- amorphous silicon hafnium zirconium oxide (Hf/(Si+Hf+Zr) = 0.1, Zr/(Si+Hf+Zr) = 0.04): ML-r²SCAN+rVV10 (remark: a learned potential made the glass) dens. 2.9 g cm⁻³
- amorphous Si-La-O-N (cation ratio Si:La = 76:24, N/(N+O) = 0.2): ML-r²SCAN+rVV10 (remark: a learned potential made the glass) dens. 3.6 g cm⁻³
- amorphous Si-La-O-N (cation ratio Si:La = 98:2, N/(N+O) = 0.19): ML-r²SCAN+rVV10 (remark: a learned potential made the glass) dens. 2.5 g cm⁻³
- amorphous B0.65Al0.15Zr0.13Si0.07Ox: ML-r²SCAN+rVV10 (remark: a learned potential made the glass) dens. 2.6 g cm⁻³
- amorphous Ti89Al11 oxide: ML-r²SCAN+rVV10 (remark: a learned potential made the glass) dens. 3.9 g cm⁻³
- amorphous Zn0.68Ti0.18Nb0.14Ox: ML-r²SCAN+rVV10 (remark: a learned potential made the glass) dens. 5.2 g cm⁻³
- amorphous W-Al-O-N (cation ratio W:Al = 51:49, N/(N+O) = 0.27): ML-r²SCAN+rVV10 (remark: a learned potential made the glass) dens. 5.9 g cm⁻³
- amorphous Si0.61P0.39Ox: ML-r²SCAN+rVV10 (remark: a learned potential made the glass) dens. 2.4 g cm⁻³
- amorphous Fe–Ta–Si (69 at.% Fe, 17 at.% Ta and 14 at.% Si): ML-r²SCAN (remark: a learned potential made the glass) dens. 9.5 g cm⁻³
- amorphous Sn40Hf35B25 oxide: ML-r²SCAN+rVV10 (remark: a learned potential made the glass) dens. 6.8 g cm⁻³
- amorphous Zn0.29Ge0.28Sn0.27Ga0.16Ox: ML-r²SCAN+rVV10 (remark: a learned potential made the glass) dens. 5.5 g cm⁻³
- amorphous Zr0.64Ge0.25Ta0.11Ox: ML-r²SCAN+rVV10 (remark: a learned potential made the glass) dens. 5.5 g cm⁻³
- amorphous Al45B30Fe25 oxide: ML-r²SCAN+rVV10 (remark: a learned potential made the glass) dens. 3.2 g cm⁻³
- amorphous Hf–Ca–Sb (76 at.% Hf, 14 at.% Ca and 10 at.% Sb): ML-r²SCAN+rVV10 (remark: a learned potential made the glass) dens. 10.9 g cm⁻³
- amorphous Al0.53La0.42Ta0.05Ox: ML-r²SCAN+rVV10 (remark: a learned potential made the glass) dens. 5.0 g cm⁻³
- amorphous Si-Zr-O-N (cation ratio Si:Zr = 58:42, N/(N+O) = 0.65): ML-r²SCAN+rVV10 (remark: a learned potential made the glass) dens. 4.1 g cm⁻³
- amorphous P61Hf39: ML-r²SCAN (remark: a learned potential made the glass) dens. 8.6 g cm⁻³
- amorphous Bi-B-Al-O-N (cation ratio Bi:B:Al = 85:11:4, N/(N+O) = 0.15): ML-r²SCAN+rVV10 (remark: a learned potential made the glass) dens. 7.8 g cm⁻³
- amorphous As5Te95: ML-r²SCAN+rVV10 (remark: a learned potential made the glass) dens. 5.7 g cm⁻³
- amorphous Zr94Cr6 oxide: ML-r²SCAN+rVV10 (remark: a learned potential made the glass) dens. 5.5 g cm⁻³
- amorphous Ti–Pd–Ba (63 at.% Ti, 29 at.% Pd and 8 at.% Ba): ML-r²SCAN (remark: a learned potential made the glass) dens. 6.3 g cm⁻³
- amorphous La0.53Nb0.4Y0.07Ox: ML-r²SCAN+rVV10 (remark: a learned potential made the glass) dens. 5.6 g cm⁻³
- amorphous Ge–Te–Se (20 at.% Ge, 7 at.% Te and 73 at.% Se): ML-r²SCAN+rVV10 (remark: a learned potential made the glass) dens. 4.3 g cm⁻³
- amorphous Ge–Si–Se (51 at.% Ge, 7 at.% Si and 42 at.% Se): ML-r²SCAN+rVV10 (remark: a learned potential made the glass) dens. 4.7 g cm⁻³